Values estimated by a neural network for possibly hypothetical materials (not calculations)

We ran ML-r2SCAN on Th2Tl in I4/mcm and found that its E_form is -0.17 eV/atom.